Rough figures, taken from calculations and perturbed at random.

For the C2/c Pd₅B₂ (100)/I4̄2d CuAlSe₂ (103) contact (remark: this method failed a lab check: a barrier's change between two metals on one substrate), approximate r²SCAN+rVV10 with HSE06 band edges gives the electron barrier height as 1.4 eV.
Using approximate r²SCAN+rVV10 with HSE06 band edges, we find that the VBO (In₂Se₃-down relative to SnS) for a vertical SnS/In2Se3-down heterostructure of monolayers (remark: this method failed a lab check: barrier for holes) is -0.80 eV.
The approximate HSE06 hybrid DFT binding energy of the complex (energy released on pairing) for neutral pair from neutral constituents for a defect pair of germanium incorporated on the lanthanum sublattice and zirconium incorporated on the lanthanum sublattice (GeLa–ZrLa) in hexagonal lanthanum oxide (remark: Ge_La–Zr_La(0) has rearranged away from the named sites; the host may rearrange around Ge_La–Zr_La(0); a level of Zr_La(0) may be missing) is about 3.2 eV.
Approximate HSE06 with spin–orbit coupling | the In₀.₇₅Ga₀.₂₅As₀.₅Sb₀.₅/In₀.₆₈₇₅Ga₀.₃₁₂₅As₀.₁₂₅Sb₀.₈₇₅ heterojunction, coherently strained to (001)-oriented InAs₀.₆₂₅Sb₀.₃₇₅ | CBO (In₀.₆₈₇₅Ga₀.₃₁₂₅As₀.₁₂₅Sb₀.₈₇₅ relative to In₀.₇₅Ga₀.₂₅As₀.₅Sb₀.₅) | 0.30 eV
The table lists the approximate r2SCAN meta-GGA lowest energy found at a separation of 4.18 Å relative to the nearest-neighbor pair (charge state +1) for Mg on Sc's site next to a vacancy of O in cubic Sc2O3 (Ia-3) as 0.5 eV.
Density functional theory with approximate r2SCAN meta-GGA puts the migration barrier in the (0 0 1) plane for antimony hopping between interstitial positions in 4H-silicon carbide (q=+3) at about 3.18 eV.
Using approximate HSE06 hybrid DFT, we find that the segregation energy E_seg from the Si₀.₂₅Ge₀.₇₅ interior for the Cu interstitial at the interface between the Ge layer and the underlying Si₀.₂₅Ge₀.₇₅(001) (1.59×10¹⁴/cm²) (remark: another sort of site lies lower; the alloy is an ordered stand-in) is about 0.0 eV.
The approximate r2SCAN meta-GGA segregation energy E_seg from the Si₀.₅Ge₀.₅ interior for a substitutional C impurity (Ge or Si site) at the Si₀.₅Ge₀.₅-on-Si(110) interface (0.6×10¹⁴/cm²) (remark: the alloy is an ordered stand-in) is about -0.19 eV.
Note that the approximate r2SCAN meta-GGA grain-boundary segregation free energy ΔG_seg for Ba in Ta at 700 K is -1.35 eV.
Method: approximate r²SCAN+rVV10 with HSE06 band edges; property: VBO (HfSeS relative to Mo₀.₂₅W₀.₇₅S₂); structure: a vertical MoₓW₁₋ₓS₂ (x = 0.25)/HfSeS heterostructure of monolayers (remark: this method failed a lab check: barrier for holes); value: about 0.2 eV.
We consider Ge0.96875Sn0.03125/In0.4375Al0.5625As0.375P0.625 on Ge(110), for which the approximate HSE06 with spin–orbit coupling VBO (Ge₀.₉₆₈₇₅Sn₀.₀₃₁₂₅ relative to In₀.₄₃₇₅Al₀.₅₆₂₅As₀.₃₇₅P₀.₆₂₅) is about 0.9 eV.
For germanium-vacancy-assisted migration of germanium-site tantalum in rutile germanium dioxide (q=-3), the maximum E_saddle among steps that move the dopant expected from approximate HSE06 hybrid DFT is about 3.6 eV.
Approximate HSE06 hybrid DFT predicts the E(1-/0) - E_VBM for Al on Si's site next to C on N's site in Si2N2O (Cmc21) to be about 1.4 eV.
